Estimates, from a fitted model

Columns: ML-estimated θ_D [K]; ML-estimated modulus of compression [GPa]; ML-estimated formation enthalpy [eV/atom]
AsNiTa | 319 190 -0.50
Al2Sb5Sn | 228 46.6 -0.16
Eu5La6Pb9 | 152 44.2 -0.74
Br8ClCsTc2 | 122 11.8 -0.92
CaPPd | 303 89 -1.09
Mo2Rh | 397 277 -0.06
Mg0.3Cd0.7 | 217 46.7 -0.07
AgBaF3 | 224 57 -2.89